Surrogate-model predictions for real and hypothetical materials (not calculations)

With ML-DFT-r2SCAN, we obtain for the (001) surface of CoNi4Be8 (space group I-42m) a work function of 4.7 eV. Calculations on InAlP (In fraction 0.0625)/In0.0625Al0.1875Ga0.75As0.8125Sb0.1875, pseudomorphic on GaP0.5Sb0.5(001) with ML-HSE06 + SOC (remark: this method failed a lab check) yield an electron barrier from the first layer into the second of 0.3 eV. With ML-DFT-r2SCAN, we obtain for the (100) surface of Y2MgSi2 (space group P4/mbm) a surface energy of 1.4 J/m². Calculations on CuBTe2 (space group I-42d) with ML-HSE06+D3 yield an electronic permittivity of 10. Calculations on BiPd2Se2 (space group P63/mmc) with ML-r2SCAN+rVV10 yield a predicted band gap of 0.0 eV. With ML-r2SCAN+rVV10 with HSE06 band edges, we obtain for a hexagonal GaN (10-10)/tetragonal Ga2AsP (100) [zincblende (110)] stack a valence offset (film less substrate) of -1.5 eV. With ML-r2SCAN+rVV10, we obtain for the (010) surface of K4ZnPdS4 (space group Pccm) an ionization energy of 2.7 eV. With ML-DFT-r2SCAN, we obtain for BaCaHgGe (space group F-43m, no. 216) (temperature: 300) a mean lattice thermal conductivity with one isotope of each element at 300 K by the Boltzmann equation in r2SCAN of 0.7 W/(m K). Calculations on KPaGeO5 (space group C2/c) with ML-HSE06, on the structure from r2SCANh yield an electronic permittivity in HSE06 of 3.1. With ML-DD-RSH-CAM with spin-orbit coupling, we obtain for Nd4Al2O9 (space group P21/c) (remark: 4f levels left out) a predicted band gap of 7.1 eV. With ML-r2SCAN+rVV10, we obtain for the RbNa7Sn6C8O26(101) surface (space group P-1, no. 2) a surface energy of 0.4 J/m². With ML-r2SCAN+U+rVV10 and HSE06, we obtain for CsTaBr3 (space group C2/m, no. 12) a static dielectric constant of 7. With an ML model of the study of adsorption in HSE06+D4 (starting from r2SCAN's structures), we obtain for the Th3P4-type La3Te4(100) surface an adsorption energy of CO by HSE06+D4 of -1.9 eV. With ML-r2SCAN+rVV10 with HSE06 band edges, we obtain for a rock-salt KF (100)/trigonal SiO2 (01-11) stack a valence offset (film less substrate) of 0.5 eV. With ML-DFT-r2SCAN, we obtain for the (100) surface of Sc12Bi6Mo7C3N11 (space group Amm2) a work function of 3.9 eV. With an ML model of a dielectric-dependent hybrid + SOC, we obtain for KTaO3/Ba0.5Sr0.5Sn0.25Ti0.75O3, pseudomorphic on PrScO3(001) (remark: this method failed a lab check) a hole barrier from the first layer into the second of -0.1 eV. Calculations on a Va_Se^0 center in HgCdSeO (space group R3m, no. 160) (Se-rich chemical potentials) with ML-r2SCAN+rVV10 yield a formation energy of 1.0 eV. With ML-DFT-r2SCAN, we obtain for the crystalline NbOs/amorphous HfO2 interface, with 4.5 interfacial O atoms per nm² (remark: a learned potential made the glass) a unrelaxed work of separation of 3.3 J/m². With ML-DFT-r2SCAN, we obtain for V2CdSiGe4Se4O7 (space group P-1, no. 2) (for T = 300 K) an isotopically pure lattice thermal conductivity of 1.6 W/(m K). Calculations on a Bi_Se center in LaBiSe3 (space group Cmc2_1, no. 36) (in the growth environment that most promotes this defect) with ML-r2SCAN+rVV10 with HSE06 band edges (remark: further charges may be stable) yield a formation energy with Fermi level in mid gap of 1.0 eV. Calculations on a Va_Ru^0 center in La5RuBi2 (space group Pnma, no. 62) (Ru-rich chemical potentials) with ML-r2SCAN+rVV10 yield a formation energy of 1.5 eV. With ML-DFT-r2SCAN, we obtain for the Y8Zn7Ni4Pt3(010) surface (space group Fdd2, no. 43) a work function of 3.3 eV. Calculations on the Zn (0001)–1L Bi2Se3 interface with ML-r2SCAN+rVV10 with HSE06 band edges (remark: this method failed a lab check) yield an electron barrier of -0.8 eV. With ML-r2SCAN+rVV10 with HSE06 band edges, we obtain for Cmcm ZrSi2(010) on I-42d CdSnP2(100) (remark: this method failed a lab check) an electron barrier of 0.5 eV. Calculations on C22H12F8N6NiO2 (space group P-1, no. 2) with ML-DFT-r2SCAN yield an electron effective mass of 6 electron masses. Calculations on amorphous Sb89Al7Ti4 oxynitride with 9% N with ML-DFT-r2SCAN (remark: a learned potential made the glass) yield a predicted gap with tail states of 2.3 eV. With ML-r2SCAN+rVV10, we obtain for amorphous Te31Ge27Se25Sn17 (remark: a learned potential made the glass) a formation energy of -0.1 eV/atom. With ML-r2SCAN+U, we obtain for Rb2CoU3O11 (space group R-3c) a bulk modulus of 108 GPa. With ML-DFT-r2SCAN, we obtain for Mg2NbN3 (space group C2/m, no. 12) a shear modulus of 145 GPa. Calculations on the YIn2CrS6(01-15) surface (space group R3, no. 146) with ML-r2SCAN+rVV10 yield a surface energy of 0.8 J/m². Calculations on the δ-NbN (100)/triclinic HfZrO4 (110) [baddeleyite (110)] interface with ML-r2SCAN+rVV10 with HSE06 band edges (remark: this method failed a lab check) yield an electron barrier of 1.1 eV. Calculations on cubic TiN (100)/orthorhombic AlTaO4 (010), fit 2 with ML-r2SCAN+rVV10 (remark: this method failed a lab check) yield a work of separation of 1.2 J/m².